Neural-network predictions for materials that may not exist:

formula	theory	remark	VBO (first layer relative to the second layer) [eV]
La0.5Bi0.5Al0.75In0.25O3/Sr0.5Pb0.5TiO3 on KTaO3(001)	an ML model of a dielectric-dependent hybrid with spin–orbit coupling	this method failed a lab check	-0.66
junction between BiSc<sub>0.5</sub>Al<sub>0.5</sub>O<sub>3</sub> and LaSc<sub>0.5</sub>Al<sub>0.5</sub>O<sub>3</sub>, (001) orientation, at the in-plane lattice constant of Ba<sub>0.5</sub>Pb<sub>0.5</sub>TiO<sub>3</sub>	an ML model of a dielectric-dependent hybrid with spin–orbit coupling	this method failed a lab check	0.79
β-Al0.75In0.25GaO3/β-Al0.75Ga1.25O3 on β-Al1.25In0.25Ga0.5O3(010)	an ML model of a dielectric-dependent hybrid with spin–orbit coupling	this method failed a lab check	0.01
β-In0.25Ga1.75O3/β-In0.5Ga1.5O3 on β-Al0.5In0.5GaO3(−201)	an ML model of a dielectric-dependent hybrid with spin–orbit coupling	this method failed a lab check	-0.13
junction between PbSnO<sub>3</sub> and SrTiO<sub>3</sub>, (001) orientation, at the in-plane lattice constant of SrTiO<sub>3</sub>	an ML model of a dielectric-dependent hybrid with spin–orbit coupling	this method failed a lab check	0.33
junction between YLu<sub>0.75</sub>Ga<sub>0.25</sub>O<sub>3</sub> and YIn<sub>0.5</sub>Sc<sub>0.5</sub>O<sub>3</sub>, (001) orientation, at the in-plane lattice constant of CaSnO<sub>3</sub>	an ML model of a dielectric-dependent hybrid with spin–orbit coupling	this method failed a lab check	0.42
junction between β-Ga<sub>0.5</sub>Al<sub>1.5</sub>O<sub>3</sub> and β-Ga<sub>2</sub>O<sub>3</sub>, (−201) orientation, at the in-plane lattice constant of β-Al<sub>0.25</sub>In<sub>0.25</sub>Ga<sub>1.5</sub>O<sub>3</sub>	an ML model of a dielectric-dependent hybrid with spin–orbit coupling	this method failed a lab check	-0.33
K0.5Na0.5NbO3/LaGa0.75Sc0.25O3 on K0.5Ag0.5NbO3(001)	an ML model of a dielectric-dependent hybrid with spin–orbit coupling	this method failed a lab check	0.10
junction between LaScO<sub>3</sub> and Ba<sub>0.5</sub>Sr<sub>0.5</sub>Hf<sub>0.25</sub>Ti<sub>0.75</sub>O<sub>3</sub>, (001) orientation, at the in-plane lattice constant of CaSnO<sub>3</sub>	an ML model of a dielectric-dependent hybrid with spin–orbit coupling	this method failed a lab check	0.01
junction between Sr<sub>0.5</sub>Pb<sub>0.5</sub>Zr<sub>0.75</sub>Hf<sub>0.25</sub>O<sub>3</sub> and LaGaO<sub>3</sub>, (001) orientation, at the in-plane lattice constant of Ba<sub>0.5</sub>Sr<sub>0.5</sub>TiO<sub>3</sub>	an ML model of a dielectric-dependent hybrid with spin–orbit coupling	this method failed a lab check	0.94
junction between β-Ga<sub>1.5</sub>In<sub>0.5</sub>O<sub>3</sub> and β-In<sub>0.25</sub>Al<sub>0.75</sub>GaO<sub>3</sub>, (010) orientation, at the in-plane lattice constant of β-AlGaO<sub>3</sub>	an ML model of a dielectric-dependent hybrid with spin–orbit coupling	this method failed a lab check	0.05
junction between NaTaO<sub>3</sub> and KNb<sub>0.25</sub>Ta<sub>0.75</sub>O<sub>3</sub>, (001) orientation, at the in-plane lattice constant of PbSnO<sub>3</sub>	an ML model of a dielectric-dependent hybrid with spin–orbit coupling	this method failed a lab check	-0.06